Tl2Ag2TiS4 (space group P42/mcm) by ML-r2SCAN+rVV10 -> electron band mass 0.91 m0
monoclinic C₁₄H₂₀O₈ (space group C2, No. 5) by ML-r2SCAN+rVV10 -> electron band mass 6.2 m0
Tl2BaGeSe4 (space group I-42m) by ML-r2SCAN+rVV10 -> electron band mass 0.50 m0
monoclinic SZrO₃ (space group Cm, No. 8) by ML-r2SCAN -> electron band mass 1.53 m0